Estimates for ideal, clean interfaces

RuAl(110) on TaN-terminated TaN(10−11) (tungsten carbide structure) by estimated r2SCAN+rVV10 (remark: this method has passed no lab check, and failed one on pairs that react) -> ideal work of separation 3.8 J m-2
Imm2 Cu2GeTe3(010) on Pm-3m LaPd3(100) by estimated r2SCAN+rVV10 -> ideal work of separation 1.9 J m-2
Pnma PtGe(001) on P21/m Ir4Si5(001) by estimated r2SCAN+rVV10 -> ideal work of separation 3.4 J m-2
Pm-3m Ti3InN(100) on Pm-3m KMgH3(110) by estimated r2SCAN+rVV10 (remark: this method failed a lab check: work of separation) -> ideal work of separation 1.1 J m-2